Q: What does ML-DFT (r2SCAN) give for MgO-TeO₂ glass (molar ratio 56:44) (remark: a learned potential made the glass)?
A: The static relative permittivity ε_r is 13.6.

Task: estimate the ML-r2SCAN+rVV10 result for Ni(001) on top of rock salt-type SrO(001) (remark: this method failed a lab check).
Answer: ideal work of separation 1.19 J m⁻²

Q: What does ML-hybrid DFT (HSE06) give for the (0001) surface of BiLi₂IO₆ in R-3 (from the bulk band edges)?
A: The ionization energy is 5.88 eV.

Q: What does ML-DFT (r2SCAN) give for a dilute Si solute in Hf in P6/mmm?
A: The dissolution energy from the elemental solute is -0.58 eV.

Q: What does ML-r2SCAN with HSE06's shift give for In₂O₃-HfO₂-SnO₂-MgO glass (molar ratio 21.2:35.2:27.9:15.8) (remark: a learned potential made the glass; this method failed a lab check)?
A: The predicted Tauc band gap is 3.24 eV.

Q: What does ML-DFT (r2SCAN) give for the AlN(000-1)/HfRh interface?
A: The interface energy E_int is 1.75 J m⁻².

Task: estimate the ML-hybrid DFT (HSE06) result for CaRuIrGe₂ (calcium ruthenium iridium germanide) in I-4m2.
Answer: predicted energy gap 0.00 eV

Task: estimate the ML-HSE06+SOC result for In0.5Al0.5P/Al0.375Ga0.625As on In0.625Al0.375As(001) (remark: this method failed a lab check).
Answer: band offset VBM(first layer) − VBM(second layer) -0.51 eV

Q: What does ML-DFT (r2SCAN) give for Sc2Pd3In in P-3m1?
A: The bulk modulus B is 126 GPa.

Task: estimate the ML-r2SCAN+D4 result for GaSr₁₁F₂₄ (gallium strontium fluoride) in P1.
Answer: predicted energy gap 2.75 eV

Q: What does ML-r2SCAN+rVV10 with HSE06 band edges give for BaSrTi₂O₆(100) [perovskite (110)] deposited on NaI(110)?
A: The band offset VBM(film) − VBM(substrate) is -0.93 eV.

Q: What does ML-r2SCAN+rVV10 give for C12H12AgBr3O3S in P-1?
A: The CBM effective mass is 4.7 m_0.

Task: estimate the ML-r2SCAN+rVV10 with HSE06 band edges result for R-3m GeSb2Te4(0001) on P-31m PbSb2O6(11-20).
Answer: band offset VBM(film) − VBM(substrate) 2.24 eV

Q: What does ML-DFT (r2SCAN) give for Zr₃Ni₃C (zirconium nickel carbide) in Fd-3m?
A: The bulk modulus B is 175 GPa.

Task: estimate the ML-r2SCAN+rVV10 with HSE06 band edges result for ThO₂(111) deposited on BeTe(110).
Answer: band offset VBM(film) − VBM(substrate) -3.15 eV

Task: estimate the ML-hybrid DFT (HSE06) result for S₅₁Ge₂₇As₂₂ glass (remark: a learned potential made the glass).
Answer: predicted bandgap without tail states 2.40 eV